Estimated by a model fitted to DFT

crystal, symmetry, case, functional, remark, result
tungstenite (WS2), P63/mmc, one Se atom in place of a host S atom with interstitial H as its nearest neighbour, ML-estimated HSE06, shallow levels aren't counted, thermodynamic charge transition level (+1/-1) from the valence band 1.13 eV
bixbyite In2O3, Ia-3, Ni_i defect in the first coordination shell of substitutional C on the In site, estimated HSE06, shallow levels aren't counted, E(+3/+2) − E_VBM 1.69 eV
anatase TiO2, -, complex of P at a Ti site and a Cl atom at an interstitial site, surrogate HSE06, shallow levels aren't counted, position of the +1/0 level above the VBM 3.17 eV
monoclinic HfO2, -, N on the O site paired with a Mn_i interstitial, ML-predicted HSE06, -, binding energy (positive if they attract) (N_O(-1) + Mn_i(+3) → N_O–Mn_i(+2)) 1.89 eV
zinc-blende BAs, -, substitutional Te on the As site as a nearest neighbour of a vacant B site, ML-estimated HSE06, -, pair binding energy (Te_As(+1) + v_B(0) → Te_As–v_B(+1)) 0.97 eV
wurtzite ZnO, -, Be on Zn's site next to Mg on Zn's site, ML-estimated HSE06, shallow levels aren't counted, transition level above valence band (+1/0) 0.13 eV
fluorite CaF2, -, interstitial Li beside substitutional N on the F sublattice, ML-predicted HSE06, shallow levels aren't counted, transition level above valence band (+3/+2) 1.72 eV
rutile SnO2, -, La at a Sn site next to Nb replacing a Sn atom, surrogate HSE06, -, "energy lowering upon pairing, La_Sn(-1) + Nb_Sn(+1) → La_Sn–Nb_Sn(0) 0.8 eV"
"Hf0.5Zr0.5O2 in hafnia's polar orthorhombic form, with Hf and Zr in alternate (001) planes", -, In on Hf's site next to a vacancy of Hf, ML-HSE06, -, binding energy of the pair in charge state -1 0.42 eV
diamond-cubic Ge, -, F on Ge's site next to Si on Ge's site, ML-predicted HSE06, -, binding energy for F_Ge(+2) + Si_Ge(0) → F_Ge–Si_Ge(+2) 0.3 eV
diamond cubic Si, Fd-3m, complex of an Ag_Si substitution and a sodium atom at an interstitial site, ML-estimated HSE06, shallow levels aren't counted, energy of the 0/-1 transition above the valence band top 0.77 eV
4H-SiC, -, vacancy on the Si site beside a Pd_Si substitution, ML-HSE06, -, binding energy (positive if they attract) (Pd_Si(+1) + v_Si(0) → Pd_Si–v_Si(+1)) 0.87 eV
litharge-type SnO, -, 1NN complex of C on the O sublattice with one Na atom in place of a host Sn atom, ML-estimated HSE06, -, binding energy (positive if they attract) (C_O(+4) + Na_Sn(-1) + 2 h⁺ → C_O–Na_Sn(+5)) 2.3 eV
cubic Y2O3, Ia-3, "extra, interstitial Na atom beside a Sr atom occupying an Y site", ML-HSE06, -, charge-neutral pair binding energy 5.23 eV
YOF, R-3m, "interstitial P atom in the +1 charge state, rhombohedral", surrogate r2SCAN, -, migration enthalpy 1.19 eV
zinc-blende CdTe, -, Ta_Cd bound to a nearest-neighbour Cd vacancy in charge state +1, ML-estimated r2SCAN, -, migration barrier 1.52 eV
hafnon (HfSiO4), -, nearest-neighbour pair of one C atom in place of a host Hf atom and the Ta-on-Hf substitution, ML-estimated HSE06, shallow levels aren't counted, transition level above valence band (-4/-5) 6.82 eV
θ-Al2O3, C2/m, tin atom occupying an aluminum site paired with tantalum in place of one aluminum atom, ML-predicted HSE06, -, neutral-state association energy 1.32 eV
alpha-quartz SiO2, P3221, Na_i-Na_i pair, estimated HSE06, -, complex binding energy for total charge 0 2.23 eV
C54 TiSi2, -, substitutional Hf on the Ti sublattice diffusing with a Ti vacancy, ML-predicted r2SCAN, -, migration enthalpy 4.33 eV
ZrO2, P42/nmc, "indium migration by the interstitial mechanism, tetragonal, charge +1", surrogate HSE06, -, hopping barrier for long-range diffusion 1.55 eV
BN, F-43m, nearest-neighbor pair of interstitial H and a Ga atom occupying a N site, ML-estimated HSE06, shallow levels aren't counted, E(+1/0) − E_VBM 1.9 eV
NiSi2, Fm-3m, "substitutional Y on the Ni sublattice diffusing with a Ni vacancy, fluorite-type", ML-r2SCAN, -, migration barrier 3.41 eV
zinc-blende GaAs, -, As on Ga's site next to a vacancy of As, ML-estimated HSE06, -, binding energy for As_Ga(+1) + v_As(-1) → As_Ga–v_As(0) 1.47 eV